SiAs in bilayer form was studied in ML-r²SCAN+rVV10 (remark: this method failed a lab check), where its separation work equals 0.257 J/m^2.
LuAgAs2Te6 in bilayer form was studied in ML-r²SCAN+rVV10 (remark: this method failed a lab check), where its separation work equals 0.335 J/m^2.
Os2NS2 in bilayer form was studied in ML-r²SCAN+rVV10 (remark: this method failed a lab check), where its separation work equals 0.432 J/m^2.
KB(OH)4 in bilayer form was studied in ML-r²SCAN+rVV10 (remark: this method failed a lab check), where its separation work equals 0.511 J/m^2.
Within ML-r²SCAN+rVV10, bilayer Bi2Te3 (remark: this method failed a lab check) is found to have a separation work of 0.301 J/m^2.
Within ML-r²SCAN+rVV10, Ir3S4 in bilayer form (remark: this method failed a lab check) is found to have a separation work of 0.493 J/m^2.
Within ML-r²SCAN+rVV10, InSbSe4 in bilayer form (remark: this method failed a lab check) is found to have a separation work of 0.281 J/m^2.
Within ML-r²SCAN+rVV10, bilayer TiCl3 (group 151) (remark: this method failed a lab check) is found to have a separation work of 0.187 J/m^2.
Within ML-r²SCAN+rVV10, Ti2PSe2 in bilayer form (remark: this method failed a lab check) is found to have a separation work of 0.374 J/m^2.
bilayer YI3 was studied in ML-r²SCAN+rVV10 (remark: this method failed a lab check), where its separation work equals 0.171 J/m^2.
MoO2 in bilayer form was studied in ML-r²SCAN+rVV10 (remark: this method failed a lab check), where its separation work equals 0.452 J/m^2.
ZrTe in bilayer form was studied in ML-r²SCAN+rVV10 (remark: this method failed a lab check), where its separation work equals 0.493 J/m^2.
Within ML-r²SCAN+rVV10, Ta3TeBr7 in bilayer form (remark: this method failed a lab check) is found to have a separation work of 0.251 J/m^2.
CoPtSe4 in bilayer form was studied in ML-r²SCAN+rVV10 (remark: this method failed a lab check), where its separation work equals 0.615 J/m^2.
Within ML-r²SCAN+rVV10, NbSe2I2 in bilayer form (remark: this method failed a lab check) is found to have a separation work of 0.232 J/m^2.
bilayer NaSnPO3F(OH) was studied in ML-r²SCAN+rVV10 (remark: this method failed a lab check), where its separation work equals 0.565 J/m^2.